ML-r2SCAN+rVV10 gives a neutral missing Te atom (V_Te) in K3As2Te4 (P21/c) (Te-rich) a defect formation energy of 0.83 eV.